# Neural-network predictions for real and hypothetical materials (not simulated directly)

ML-DFT (r2SCAN) predicts that a neutral N vacancy in Y3InN4 (P3m1) (N-rich) has an E_form of 1.13 eV. ML-DFT (r2SCAN) predicts that a neutral vacancy on the Mg sublattice in MgIr2 (Fd-3m, No. 227) (Mg-rich) has an E_form of 2.73 eV. ML-r²SCAN+rVV10 gives a neutral vacancy on the S sublattice in Ag2CdTiS4 (Pmn21, No. 31) (S-rich) an E_form of 2.44 eV. ML-DFT (r2SCAN) predicts that a neutral vacancy on the Hg sublattice in Bi2HgSe4 (C2/m, No. 12) (Hg-rich) has an E_form of 1.74 eV. ML-DFT (r2SCAN) gives a neutral vacancy on the B sublattice in Ti2B (R-3m, No. 166) (B-rich) an E_form of 2.71 eV. ML-DFT (r2SCAN) predicts that a neutral vacancy on the N sublattice in rhodium mononitride (F-43m, No. 216) (N-rich) has an E_form of 0.23 eV. ML-DFT (r2SCAN) gives a neutral vacancy on the O sublattice in Ba2HfIrO6 (Fm-3m, No. 225) (O-rich) an E_form of 4.39 eV. ML-DFT (r2SCAN) gives a neutral vacancy on the Cr sublattice in LiCr2Te4 (C2/m, No. 12) (Cr-rich) an E_form of 2.34 eV. ML-r²SCAN+rVV10 predicts that a neutral vacancy on the Sr sublattice in SrSb2F12 (P-1, No. 2) (Sr-rich) has an E_form of 16.39 eV. ML-DFT (r2SCAN) predicts that a neutral vacancy on the Ir sublattice in YCu4Ir (F-43m, No. 216) (Ir-rich) has an E_form of 1.22 eV. ML-DFT (r2SCAN) predicts that a neutral vacancy on the Nb sublattice in Nb2PS (P63/mmc, No. 194) (Nb-rich) has an E_form of 1.27 eV. ML-DFT (r2SCAN) gives a neutral O vacancy in Hf3SnO8 (I-42m) (O-rich) an E_form of 4.00 eV.